Surrogate-model predictions

{"compound": "Pm-3m TaIr3(111) on C2/m Nb6C5(11-1)", "method": "ML-estimated r2SCAN+rVV10", "work of interfacial separation [J m⁻²]": 3.89}
{"compound": "Pm-3m CsBr(110) on a Pnma LaYO3(100) substrate", "method": "ML-estimated r2SCAN+rVV10", "work of interfacial separation [J m⁻²]": 0.65}
{"compound": "I41/a BaAu2O4(100) on a P21/c HfO2(10-1) substrate", "method": "ML-estimated r2SCAN+rVV10", "work of interfacial separation [J m⁻²]": 2.26}
{"compound": "Co(0001) on WO3(010) (monoclinic tungsten trioxide structure)", "method": "ML-estimated r2SCAN+rVV10", "remark": "this method failed a lab check: a work of adhesion's change between two substrates", "work of separation (WoS) [J m⁻²]": 1}
{"compound": "Pmmn Ag3Sn(100) on a C2/m MnPS3(001) substrate", "method": "ML-estimated r2SCAN+rVV10", "remark": "this method failed a lab check: work of separation", "work of interfacial separation [J m⁻²]": 0.43}
{"compound": "I-4 Zr3Te(110) on Pm-3m TlBr(110)", "method": "ML-estimated r2SCAN+rVV10", "remark": "this method failed a lab check: work of separation", "work of interfacial separation [J m⁻²]": 1.67}
{"compound": "Pm-3n Nb3Sn(110) on Pm-3m LaPd3(110)", "method": "ML-estimated r2SCAN+rVV10", "work of interfacial separation [J m⁻²]": 4.07}
{"compound": "Pnma SrNbO3(100) on a Cmce Ga(001) substrate", "method": "ML-estimated r2SCAN+rVV10", "work of interfacial separation [J m⁻²]": 1.69}